Rough figures, taken from calculations and perturbed at random.

Property: E_v(bottom layer) - E_v(top layer); system: a bilayer with molybdenum disulfide on top of lead iodide (remark: this method failed a lab check: barrier for holes); approximate r2SCAN+rVV10 with HSE06 band edges value: -0.09 eV.
For a bilayer with molybdenum ditelluride on top of molybdenum trioxide (remark: unreliable, as it has next to no gap; this method failed a lab check: barrier for holes), the E_v(bottom layer) - E_v(top layer) expected from approximate r2SCAN+rVV10 with HSE06 band edges is about -3.1 eV.
Modelling GaSe on MoSeS (remark: this method failed a lab check: barrier for holes) with approximate r2SCAN+rVV10 with HSE06 band edges, one finds that the E_v(bottom layer) - E_v(top layer) is 0.2 eV.
Approximate r2SCAN+rVV10 with HSE06 band edges E_v(bottom layer) - E_v(top layer) for a bilayer with zirconium diselenide on top of tungsten disulfide (remark: this method failed a lab check: barrier for holes): -0.4 eV.
Evaluating the E_v(bottom layer) - E_v(top layer) for a bilayer with platinum dioxide on top of In2Se3-tet (remark: this method failed a lab check: barrier for holes) with approximate r2SCAN+rVV10 with HSE06 band edges gives about 2.56 eV.
